Neural-network predictions for real and hypothetical materials (not simulated directly):

When a Zn-on-O substitution in WPaCsO₆ (space group Imma, orthorhombic) is calculated with an ML model of the study of a defect (r2SCAN, against HSE06's band edges) (remark: further charges may be stable), the E_f(defect) at E_F = (E_V + E_C)/2 for the most favorable chemical potentials is -0.2 eV.

When a missing Se atom in SnCdCu₂SeS₃ (space group P1, triclinic) (Δμ at the growth limit of lowest defect ΔH_f) is calculated with ML-r2SCAN with HSE06 band edges (remark: further charges may be stable), the formation energy with the Fermi level at midgap is 1.1 eV.

When a Ba-on-Cs substitution in TlNaCs₂Sb₂ (space group P1̄, triclinic) (Δμ at the growth limit of lowest defect ΔH_f) is calculated with ML-r2SCAN+rVV10 with HSE06 band edges (remark: further charges may be stable), the formation energy with the Fermi level at midgap is 0.4 eV.

When a Pb-on-Bi substitution in high-temperature monoclinic BiPO₄ (Δμ at the growth limit of lowest defect ΔH_f) is calculated with ML-r2SCAN with HSE06 band edges (remark: further charges may be stable), the formation energy with the Fermi level at midgap is 0.0 eV.

We ran ML-r2SCAN+rVV10 with HSE06 band edges on S vacancy in Ag2GeS3 (space group P21/c) (in the growth that favours it most) (remark: further charges may be stable) and found that its formation energy with the Fermi level at midgap is 0.8 eV.

We ran ML-r2SCAN+rVV10 with HSE06 band edges on a missing S atom in Ga₂InS₄ (space group Imm2, orthorhombic) (Δμ at the growth limit of lowest defect ΔH_f) (remark: further charges may be stable) and found that its formation energy with the Fermi level at midgap is 1.2 eV.

We ran ML-r2SCAN with HSE06 band edges on an O-on-As substitution in ordered In₀.₂₅Al₀.₇₅As (space group P4̄3m, cubic) (Δμ at the growth limit of lowest defect ΔH_f) (remark: further charges may be stable) and found that its formation energy with the Fermi level at midgap is 2.8 eV.

When a Mg-on-S substitution in ordered Tm₂Se₁.₅S₁.₅ (space group I2₁3, cubic) (Δμ at the growth limit of lowest defect ΔH_f) is calculated with ML-r2SCAN with HSE06 band edges (remark: further charges may be stable), the formation energy with the Fermi level at midgap is 1.2 eV.

We ran ML-r2SCAN with HSE06 band edges on an O-on-S substitution in tetragonal PtS (Δμ at the growth limit of lowest defect ΔH_f) (remark: further charges may be stable) and found that its formation energy with the Fermi level at midgap is 0.8 eV.

When a missing Te atom in SnSr₂Te₃ (space group P3̄m1, trigonal) (Δμ at the growth limit of lowest defect ΔH_f) is calculated with ML-r2SCAN+rVV10 with HSE06 band edges (remark: further charges may be stable), the formation energy with the Fermi level at midgap is 2.4 eV.

When an Ag-on-O substitution in Bi₂O₃ (space group P2/c, monoclinic) (Δμ at the growth limit of lowest defect ΔH_f) is calculated with ML-r2SCAN with HSE06 band edges (remark: further charges may be stable), the formation energy with the Fermi level at midgap is 1.5 eV.

When interstitial H in Ga₂₀Y₁₁AsO₄₈ (space group P1, triclinic) (Δμ at the growth limit of lowest defect ΔH_f) is calculated with ML-r2SCAN with HSE06 band edges (remark: further charges may be stable), the formation energy with the Fermi level at midgap is 0.8 eV.

When Ta on Ga's site in GaTaO4 (space group Pbcn) (in the growth that favours it most) is calculated with ML-r2SCAN with HSE06 band edges (remark: further charges may be stable), the formation energy with the Fermi level at midgap is -2.3 eV.

When interstitial Ag in ordered Hg₀.₅Cd₀.₅Se (space group P4̄m2, tetragonal) is calculated with an ML model of the study of a defect (r2SCAN+rVV10, against HSE06's band edges) (remark: further charges may be stable), the E_f(defect) at E_F = (E_V + E_C)/2 for the most favorable chemical potentials is 0.2 eV.

We ran ML-r2SCAN with HSE06 band edges on Ga on Si's site in Cu2CdSiS4 (space group Pmn21) (in the growth that favours it most) (remark: further charges may be stable) and found that its formation energy with the Fermi level at midgap is 0.1 eV.

We ran an ML model of the study of a defect (r2SCAN+rVV10, against HSE06's band edges, with one trapped carrier's self-interaction removed) on a Bi-on-Te substitution in CdTe (space group P6₃mc, hexagonal) (remark: further charges may be stable) and found that its E_f(defect) at E_F = (E_V + E_C)/2 for the most favorable chemical potentials is 0.9 eV.